Values estimated by a neural network for possibly hypothetical materials:

formula; space group; functional; result
Zn₃(InO₃)(PO₄); No. 8; ML-r²SCAN; mean linear thermal expansion at 300 K 6.6 ppm/K
SrHgF₄; No. 141; ML-r²SCAN, quasi-harmonic to first order; mean linear thermal expansion at 300 K by r2SCAN 17.5 10⁻⁶/K
Li₃TaO₄; No. 15; ML-r²SCAN; mean linear thermal expansion at 300 K 19.4 ppm/K
MnRhTiTe₄; No. 8; ML-r²SCAN, quasi-harmonic to first order; mean linear thermal expansion at 300 K by r2SCAN 15.6 10⁻⁶/K